Estimated by a model fitted to DFT

Compound & Theory & W$_{sep}$ [J/m^2] \\
\hline
fcc Au(100)/hexagonal Zr(10$\bar{1}$1) junction & estimated r2SCAN+rVV10 & 3.98 \\
R-3m CuGaO2(01-12) on P42/mnm MgSb2O6(001) & estimated r2SCAN+rVV10 & 1.17 \\
zinc-blende ZnTe(110)/cubic SrO(100) junction & estimated r2SCAN+rVV10 & 0.37 \\
P63/mmc Mg(0001) on R-3c Zr3O(0001) & estimated r2SCAN+rVV10 & 2.52 \\